Estimates, from a fitted model

# ML-estimated Debye temperature [K]
PtSb0.3Sn1.7, 211
Co2KBr2, 169
Cu3Cl2, 200
In1.7Sc0.3O3 (space group P2_1/c, no. 14), 442
Cs2Hf4S3N4, 250
ZnTlHSeO5, 240
Ba0.51Sr0.49Pb3, 128
Sr8Ga40.96Si5.04, 285
Pt2CaP2, 243
EuO2Ge, 311
MoTe0.69Se1.31, 235
B2Rh, 593
CuCeGe3, 284
CaTm2N2O7, 362
HgCoCl4, 144
SmHoTe, 200
Sr2CuW0.87Te0.13O6, 364
Zn2Na3SbO6, 477
Sc0.47Ru0.53, 356
CeP2Ni9, 394
S0.57P0.43NiPb (space group F-43m, no. 216), 209
NbSi2Ir2, 297
Sr4Sb7Pt8, 180
Pd4GdO8, 373
ErAsO4, 440
Cr0.72Fe0.28, 558
Ni0.84Ru0.0588Fe0.0012Os0.1, 421
LaC3, 345
Cr6FeP4, 505
Mg2B5, 1018
Os2Ga, 343
W4.13Co0.87Si3, 384